Estimates for ideal, clean interfaces

[estimated r2SCAN+rVV10] orthorhombic LaRh(001) covered by cubic Ba₃SnO(100): interface separation energy = 1.48 J/m²